Calculated results with some random noise added

Q: What does approximate HSE06 give for W on Hf's site next to Y on Zr's site in Hf0.5Zr0.5O2 in hafnia's polar orthorhombic form, with Hf and Zr in alternate (001) planes?
A: The binding energy in the neutral charge state is 3.2 eV.